ML-r2SCAN gives an YZr electrode on Al₂O₃ (remark: a learned potential made the glass) an unrelaxed work of adhesion of 3.61 J m⁻².
ML-r2SCAN gives a largely disordered RuY electrode on HfO₂, with 2 O/nm² at the interface (remark: a learned potential made the glass) an unrelaxed work of adhesion of 4.03 J m⁻².
ML-r2SCAN predicts that an AlIr electrode on SiO₂ (remark: a learned potential made the glass) has an unrelaxed work of adhesion of 1.03 J m⁻².
ML-r2SCAN gives crystalline IrRu on amorphous HfSiO4 (remark: a learned potential made the glass) an unrelaxed work of adhesion of 0.86 J m⁻².
ML-r2SCAN gives a largely disordered Ni₃Zr electrode on ZrO₂ (remark: a learned potential made the glass) an unrelaxed work of adhesion of 3.69 J m⁻².
ML-r2SCAN gives a largely disordered CrTa electrode on Al₂O₃ (remark: a learned potential made the glass) an unrelaxed work of adhesion of 3.56 J m⁻².
ML-r2SCAN gives a crystalline Sc₃Zr electrode on HfO₂, with 2 O/nm² at the interface (remark: a learned potential made the glass) an unrelaxed work of adhesion of 4.34 J m⁻².
ML-r2SCAN predicts that a TcY electrode on Al₂O₃ (remark: a learned potential made the glass) has an unrelaxed work of adhesion of 2.99 J m⁻².
ML-r2SCAN predicts that a crystalline HfBa electrode on ZrO₂, with 2 O/nm² at the interface (remark: a learned potential made the glass) has an unrelaxed work of adhesion of 3.56 J m⁻².
ML-r2SCAN predicts that a crystalline Nb₃HfC₄ electrode on HfO₂ (remark: a learned potential made the glass) has an unrelaxed work of adhesion of 1.76 J m⁻².
ML-r2SCAN gives a Ru₃Nb electrode on Al₂O₃ (remark: a learned potential made the glass) an unrelaxed work of adhesion of 2.00 J m⁻².
ML-r2SCAN predicts that a Ti₃Re electrode on Al₂O₃, with 7 O/nm² at the interface (remark: a learned potential made the glass) has an unrelaxed work of adhesion of 2.65 J m⁻².
ML-r2SCAN predicts that a SnNb electrode on Al₂O₃ (remark: a learned potential made the glass) has an unrelaxed work of adhesion of 0.40 J m⁻².
ML-r2SCAN predicts that a crystalline Ta₃NbC₄ electrode on ZrO₂ (remark: a learned potential made the glass) has an unrelaxed work of adhesion of 2.01 J m⁻².
ML-r2SCAN gives a SnHf electrode on HfO₂ (remark: a learned potential made the glass) an unrelaxed work of adhesion of 1.80 J m⁻².
ML-r2SCAN gives a crystalline Hf₃Zr electrode on ZrO₂ (remark: a learned potential made the glass) an unrelaxed work of adhesion of 4.56 J m⁻².
ML-r2SCAN predicts that a W₃Nb electrode on HfSiO₄ (remark: a learned potential made the glass) has an unrelaxed work of adhesion of 1.97 J m⁻².
ML-r2SCAN gives crystalline NbTaN2 on amorphous HfSiO4 (remark: a learned potential made the glass) an unrelaxed work of adhesion of 0.75 J m⁻².
ML-r2SCAN predicts that a SbTa electrode on SiO₂ (remark: a learned potential made the glass) has an unrelaxed work of adhesion of 0.08 J m⁻².
ML-r2SCAN gives an Y₃Bi electrode on ZrO₂, with 2 O/nm² at the interface (remark: a learned potential made the glass) an unrelaxed work of adhesion of 4.23 J m⁻².
ML-r2SCAN gives Sb3Hf on amorphous SiO2 (remark: a learned potential made the glass) an unrelaxed work of adhesion of 0.15 J m⁻².
ML-r2SCAN predicts that a Zr₃Ni electrode on ZrO₂, with 4.5 O/nm² at the interface (remark: a learned potential made the glass) has an unrelaxed work of adhesion of 3.86 J m⁻².
ML-r2SCAN predicts that a crystalline Si₃Zn electrode on ZrO₂ (remark: a learned potential made the glass) has an unrelaxed work of adhesion of 2.06 J m⁻².
ML-r2SCAN predicts that NbSn on amorphous HfSiO4 with 7 O/nm² between them (remark: a learned potential made the glass) has an unrelaxed work of adhesion of 1.24 J m⁻².
ML-r2SCAN predicts that a crystalline TiWC₂ electrode on HfSiO₄, with 2 O/nm² at the interface (remark: a learned potential made the glass) has an unrelaxed work of adhesion of 1.80 J m⁻².
ML-r2SCAN predicts that Sb on amorphous HfSiO4 with 4.5 O/nm² between them (remark: a learned potential made the glass) has an unrelaxed work of adhesion of 1.28 J m⁻².
ML-r2SCAN predicts that a largely disordered BeRh electrode on Al₂O₃ (remark: a learned potential made the glass) has an unrelaxed work of adhesion of 2.56 J m⁻².
ML-r2SCAN predicts that a crystalline Zr₃MoC₄ electrode on HfSiO₄, with 2 O/nm² at the interface (remark: a learned potential made the glass) has an unrelaxed work of adhesion of 2.32 J m⁻².
ML-r2SCAN gives a crystalline Ni₃Pt electrode on Al₂O₃, with 7 O/nm² at the interface (remark: a learned potential made the glass) an unrelaxed work of adhesion of 1.77 J m⁻².
ML-r2SCAN predicts that a Pt₃Lu electrode on Al₂O₃ (remark: a learned potential made the glass) has an unrelaxed work of adhesion of 1.81 J m⁻².
ML-r2SCAN gives a crystalline Ni₃TiN₄ electrode on ZrO₂, with 4.5 O/nm² at the interface (remark: a learned potential made the glass) an unrelaxed work of adhesion of 3.55 J m⁻².
ML-r2SCAN predicts that a CaIn electrode on HfO₂ (remark: a learned potential made the glass) has an unrelaxed work of adhesion of 2.50 J m⁻².